{"compound": "La3In contact to ZnO(0001)", "method": "ML-r²SCAN", "interfacial energy γ [J m-2]": -6.21}